Estimates, from a fitted model

Columns: ML-estimated band gap [electronvolts]; ML-estimated formation enthalpy per atom [eV/at.]; ML-estimated Debye temperature [kelvin]; ML-estimated elastic modulus [GPa]; ML-estimated shear modulus [GPa]
Cl3 La5 P2 S9: 3.1 -1.91 260 58 23
ordered Cs1.5Li0.5MoO4: 4.5 -2.25 210 30 12
Co2 H3 Li1 O10 Se2: 3.5 -1.18 390 68 27
Ba1 Br2 I1 Ru1 Se1: 1.4 -1.23 140 25 10
Br1 H2 Na1 O1: 5.8 -1.36 260 27 11
K1 Sc1 Te2: 1.7 -1.44 210 49 20
ordered Sr0.5Ca0.5Al2O4: 6.6 -3.46 560 140 54
Ba1 Cd1 F1 Se1: 2.4 -2.34 230 64 25
Cs1 Nd1 Se2: 2.9 -1.99 200 53 21
PbO0.9S0.1: 1.9 -1.11 160 40 16
Li4.62Mn0.38TeS6: 1.8 -0.94 290 41 17
Nb3 O8 Rb1: 3.6 -2.81 370 120 43
C1 Cs2: 1.7 0.05 100 13 4.8
Nd2 S7 Ti2: 0.8 -1.89 330 90 37
Cs0.1Rb0.9LaS2: 3.8 -2.14 240 57 22
Hg3Te1.7O0.3I2: 1.8 -0.32 100 23 9
Br0.16CH5I2.84N2Sn (Amm2, #38): 1.5 -0.28 140 14 5.6
Ba4 Cl1 Ge3 Na1 Se10 (P63, #173): 2.2 -1.42 190 39 15
Be1 Ge6 N10 Si1: 3.7 -0.46 670 280 110
As2 Er1 K3 O8: 5.3 -2.35 350 70 28
AgBiTe0.36Au0.04Se1.2S0.4: 0.44 -0.26 160 43 16
ZrSe0.1S1.9 (P-3m1, #164): 1.7 -1.76 270 63 26
CsYb0.2Al0.8S2: 2.8 -1.69 190 31 12
Ho3Ga5S0.48O11.52: 4.6 -2.91 500 210 80